Surrogate-model predictions

Q: What does ML-r²SCAN+rVV10 give for Fm-3m Al(100) on I4/mmm RbAgO(110) (remark: this method failed a lab check: work of separation)?
A: The work of separation is 1.1 J/m².

Task: estimate the ML-r²SCAN+rVV10 result for Fm3̄m LaSe(100)/I4₁/amd YSi₂(101).
Answer: work of separation 1.3 J/m²

Q: What does ML-r²SCAN+rVV10 give for Pt(111) on Ta-ended TaN(0001) (tungsten carbide structure) (remark: this method has passed no lab check, and failed one on pairs that react)?
A: The work of separation is 6.4 J/m².

Task: estimate the ML-r²SCAN+rVV10 result for Fd3̄m Bi₂Ru₂O₇(111)/Imma BaPbO₃(110) (remark: this method failed a lab check: work of separation).
Answer: work of separation 1.7 J/m²

Q: What does ML-r²SCAN+rVV10 give for Pm3̄m HfIr₃(100)/Fd3̄m LiGa(100)?
A: The work of separation is 4 J/m².

Q: What does ML-r²SCAN+rVV10 give for Cmcm AgCuS(100)/R3̄m KDyS₂(0001)?
A: The work of separation is 0.5 J/m².

Q: What does ML-r²SCAN+rVV10 give for P21/m HfS3(001) on P42/mnm MgF2(101)?
A: The work of separation is 0.2 J/m².

Q: What does ML-r²SCAN+rVV10 give for Fm3̄m Al(100)/Fm3̄m ThN(111)?
A: The work of separation is 2.7 J/m².

Task: estimate the ML-r²SCAN+rVV10 result for Fm3̄m HfN(100)/Pna2₁ MgSiN₂(010) (remark: this method failed a lab check: work of separation).
Answer: work of separation 1.8 J/m²

Q: What does ML-r²SCAN+rVV10 give for P63/mmc Ru(10-10) on Pmn21 Cu2CdSiSe4(010) (remark: this method failed a lab check: work of separation)?
A: The work of separation is 2 J/m².

Q: What does ML-r²SCAN+rVV10 give for Fm-3m InTe(100) on Pm-3m Pd3Sn(100)?
A: The work of separation is 2.2 J/m².

Q: What does ML-r²SCAN+rVV10 give for R3̄m PdCoO₂(011̄2)/R3̄m RbTmO₂(101̄4) (remark: this method failed a lab check: work of separation)?
A: The work of separation is 1.1 J/m².